Estimated by a model fitted to DFT

ML-predicted HSE06 gives W on Hf's site next to interstitial Cu in HfO2 [Pca21] (remark: shallow levels aren't counted) a (2+/+) double donor level below the conduction band of 2.83 eV.

surrogate HSE06 gives the (P_Ga–Li_Ga) defect complex in zinc-blende gallium(III) arsenide [F-43m, cubic] a binding energy Eb (positive if bound) for Li_Ga′′ + P_Ga^{••} ⇌ (Li_Ga-P_Ga)^{×} of 1.29 eV.

ML-HSE06 predicts that the (Ta_Si–N_O) defect complex in zircon-type ZrSiO4 has a binding energy Eb (positive if bound) for N_O′ + Ta_Si^{×} ⇌ (N_O-Ta_Si)′ of 0.29 eV.

ML-HSE06 gives As on C's site next to C on Si's site in 4H-SiC [P63mc] (remark: shallow levels aren't counted) a (+/0) donor level above the valence band of 3 eV.

ML-predicted HSE06 gives B on Al's site next to Se on N's site in wurtzite AlN [P63mc] (remark: shallow levels aren't counted) a (+/0) donor level above the valence band of 5.13 eV.

estimated HSE06 predicts that the (Sr_Si–Al_Si) defect complex in β-trisilicon tetranitride [P63/m, hexagonal] (remark: shallow levels aren't counted) has a (2−/3−) triple acceptor level above the valence band of 3 eV.

ML-estimated HSE06 gives In on Cu's site next to a vacancy of Cu in Cu2O [Pn-3m] (remark: shallow levels aren't counted) a (0/−) acceptor level above the valence band of 1.87 eV.

estimated HSE06 predicts that Lu on Mo's site next to Ta on Mo's site in 2H-MoS2 [P63/mmc] has a binding energy Eb (positive if bound) for Lu_Mo′ + Ta_Mo′ + h⁺ ⇌ (Lu_Mo-Ta_Mo)′ of -0.12 eV.

ML-predicted r2SCAN gives interstitial W diffusion in β-gallia (doubly positive) a migration barrier of 1.19 eV.

ML-estimated HSE06 predicts that the (Fe_Zr–Ca_Zr) defect complex in m-zirconium oxide has a binding energy Eb (positive if bound) for Ca_Zr^{×} + Fe_Zr^{×} ⇌ (Ca_Zr-Fe_Zr)^{×} of 0.73 eV.

surrogate HSE06 predicts that interstitial Se diffusion in bixbyite indium sesquioxide (net charge +6) has a migration barrier of 2.01 eV.

ML-predicted HSE06 predicts that the (Ta_La–Sr_Al) defect complex in rhombohedral lanthanum aluminum oxide (remark: shallow levels aren't counted) has a (−/2−) double acceptor level above the valence band of 5.15 eV.

ML-estimated HSE06 gives the (Be_i–Fe_Zr) defect complex in ordered Hf0.5Zr0.5O2 [Pc, monoclinic] (chemically ordered alloy) a binding energy Eb (positive if bound) for Fe_Zr′′ + Be_i^{×} ⇌ (Fe_Zr-Be_i)′′ of 0.85 eV.

ML-predicted HSE06 predicts that the (Fe_i–Sb_Si) defect complex in diamond cubic elemental silicon [Fd-3m, cubic] has a binding energy Eb (positive if bound) for neutral defects of 0 eV.

ML-predicted HSE06 predicts that the (Na_Ga–Fe_Ga) defect complex in hexagonal gallium(III) nitride (remark: shallow levels aren't counted) has a (0/−) acceptor level above the valence band of 0.63 eV.

ML-predicted r2SCAN predicts that interstitial Re diffusion in zinc-blende ZnTe (net charge 0) has a migration barrier of 0.97 eV.

ML-estimated r2SCAN predicts that migration of the F_O–V_O pair in wurtzite beryllia (singly positive) has a migration barrier of 4.73 eV.

ML-estimated r2SCAN predicts that N migration by the interstitial mechanism in BAs [F-43m] (zinc-blende, charge +3) has a migration barrier of 1.54 eV.

ML-predicted HSE06 predicts that C on Si's site next to interstitial vanadium (V, which isn't a vacancy) in alpha-quartz SiO2 [P3221] has a binding energy Eb (positive if bound) for C_Si^{×} + vanadium_i′ + e⁻ ⇌ (C_Si-vanadium_i)′′ of 2.85 eV.

ML-predicted r2SCAN predicts that migration of the Si_O–V_O pair in bixbyite yttrium(III) oxide (net charge 0) has a migration barrier of 2.15 eV.

estimated HSE06 predicts that the (Ta_Al–C_O) defect complex in sapphire (aluminium oxide) (remark: shallow levels aren't counted) has a (8+/6+) transition level above the valence band of 0.58 eV.

estimated HSE06 predicts that Zr on Ti's site next to interstitial Ni in anatase TiO2 [I41/amd] has a binding energy Eb (positive if bound) for Zr_Ti^{×} + Ni_i^{•} ⇌ (Zr_Ti-Ni_i)^{•} of -0.05 eV.

ML-predicted HSE06 predicts that the (Mg_Zn–Be_Ga) defect complex in indium gallium zinc oxide [P2/m, monoclinic] (chemically ordered alloy) (remark: shallow levels aren't counted) has a (0/−) acceptor level above the valence band of 0.76 eV.

ML-HSE06 gives the (Na_i–S_Sb) defect complex in gallium(III) antimonide-I a binding energy Eb (positive if bound) for S_Sb^{•} + Na_i^{•} ⇌ (S_Sb-Na_i)^{••} of -0.2 eV.

estimated HSE06 gives S on Ge's site next to vanadium (V, which isn't a vacancy) on Ge's site in diamond-cubic Ge [Fd-3m] a binding energy Eb (positive if bound) for neutral defects of 1.63 eV.

estimated r2SCAN predicts that migration of the Zr_Zn–V_Zn pair in zinc-blende ZnSe (net charge 0) has a migration barrier of 1.59 eV.

estimated HSE06 predicts that the (Zr_Sn–Nb_Sn) defect complex in cassiterite (stannic oxide) has a binding energy Eb (positive if bound) for Fermi level in the middle of the gap of 0.17 eV.

ML-estimated HSE06 predicts that the (Mg_In–B_In) defect complex in zinc-blende indium(III) phosphide [F-43m, cubic] has a binding energy Eb (positive if bound) for neutral defects of 0.02 eV.

surrogate HSE06 predicts that B on Si's site next to P on Si's site in zinc-blende SiGe [F-43m] (an ordered alloy) has a binding energy Eb (positive if bound) for Fermi level in the middle of the gap of 0.28 eV.

ML-HSE06 predicts that the (Mg_Ge–Be_Ge) defect complex in α-quartz germanium oxide has a binding energy Eb (positive if bound) for Be_Ge′ + Mg_Ge^{×} ⇌ (Be_Ge-Mg_Ge)′ of 1.8 eV.

estimated HSE06 predicts that the (Mn_i–O_Mg) defect complex in rock-salt magnesia has a binding energy Eb (positive if bound) for O_Mg^{×} + Mn_i^{••} ⇌ (O_Mg-Mn_i)^{••} of 2.57 eV.

surrogate HSE06 gives the (Na_i–Hf_La) defect complex in A-type lanthanum(III) oxide (remark: shallow levels aren't counted) a (2+/0) transition level above the valence band of 4.78 eV.